Surrogate-model predictions

Calculations on the fluorine–gallium complex (Fᵢ–Ga_N) in sinoite (disilicon dinitride oxide) with ML-estimated HSE06 (remark: shallow levels aren't counted) yield a (+2/+1) double donor level above the valence band of 0.88 eV.
With ML-predicted HSE06, we obtain for the yttrium–sodium complex (Y_Ti–Na_Ti) in rutile (titanium dioxide) (remark: shallow levels aren't counted) a (-2/-4) transition level above the valence band of 0.97 eV.
Calculations on vacancy-assisted diffusion of substitutional selenium on fluorine sites in orthorhombic yttrium fluoride (Pnma, #62) (doubly positive) with ML-predicted r²SCAN yield a migration barrier of 1.53 eV.
Calculations on the lithium–silver complex (Liᵢ–Ag_Si) in diamond cubic silicon (Fd3̄m, #227) with surrogate HSE06 yield an E_b for neutral defects (> 0 is attractive) of 1.2 eV.
With ML-estimated HSE06, we obtain for the complex formed by vanadium in an interstitial position and a substitutional nitrogen impurity in C (carbon) (Fd3̄m, #227) an E_b for N_C⁰ + vanadiumᵢ⁰ -> (N_C-vanadiumᵢ)⁰ (> 0 is attractive) of 3.8 eV.
With ML-predicted HSE06, we obtain for the fluorine–rhenium complex (Fᵢ–Re_Si) in alpha-quartz silica (P3₂21, #154) (remark: shallow levels aren't counted) a (0/-1) acceptor level above the valence band of 5.53 eV.
Calculations on the nickel–silicon complex (Niᵢ–Si_Hf) in polar orthorhombic hafnia (Pca2₁, #29) with estimated HSE06 (remark: shallow levels aren't counted) yield a (+1/0) donor level above the valence band of 3.25 eV.
With ML-HSE06, we obtain for In on Ga's site next to interstitial Mn in wurtzite GaN (P63mc) an E_b for In_Ga⁰ + Mnᵢ⁺³ -> (In_Ga-Mnᵢ)⁺³ (> 0 is attractive) of 0.01 eV.
Calculations on Mg on Sn's site next to interstitial Mn in rutile SnO2 (P42/mnm) with ML-estimated HSE06 (remark: shallow levels aren't counted) yield a (+2/+1) double donor level below the conduction band of 1.63 eV.
Calculations on the zinc–gallium complex (Zn_O–Ga_Zn) in InGaZnO₄ (IGZO) (P2/m, #10) (ordered alloy) with estimated HSE06 yield an E_b for Fermi energy at the conduction band edge (> 0 is attractive) of 1.72 eV.
With surrogate HSE06, we obtain for the sulfur–boron complex (S_C–B_Si) in 3C-silicon carbide (F4̄3m, #216) an E_b for B_Si⁻¹ + S_C⁺² -> (B_Si-S_C)⁺¹ (> 0 is attractive) of 2.1 eV.
With estimated HSE06, we obtain for S on O's site next to interstitial Cl in monoclinic ZrO2 (P21/c) an E_b for S_O⁺⁶ + Clᵢ⁺¹ -> (S_O-Clᵢ)⁺⁷ (> 0 is attractive) of -0.27 eV.
Calculations on Moᵢ migration in corundum aluminum oxide (R3̄c, #167) (net charge +6) with ML-predicted r²SCAN yield a migration barrier of 4.2 eV.
Calculations on Pᵢ migration in zinc-blende aluminum arsenide (F4̄3m, #216) (triply positive) with ML-HSE06 yield a migration barrier of 1.4 eV.
With ML-estimated HSE06, we obtain for Coᵢ migration in zinc-blende ZnTe (F4̄3m, #216) (triply positive) a migration barrier of 0.86 eV.
Calculations on Geᵢ migration in zinc-blende gallium antimonide (F4̄3m, #216) (net charge 0) with ML-estimated r²SCAN yield a migration barrier of 0.62 eV.